Ru₅NiAu₆ (space group Immm, orthorhombic)
functional: ML-r2SCAN
cohesive energy per atom: 4.43 eV/atom

BiNa₉P₄S₁₆ (space group P2₁2₁2, orthorhombic)
functional: ML-HSE06
predicted Eg^dir (with SOC): 2.56 eV